Values estimated by a neural network for real and hypothetical materials (not simulated directly):

Q: What does ML-r2SCAN give for YIrZn intermetallic [Cmcm, no. 63]?
A: The ε′(633 nm) is -2.